Sn2BAs [I-42d, #122], migration of the arsenic interstitial, path: the easiest | ML-HSE06 on a learned potential's paths | migration barrier: 0.69 eV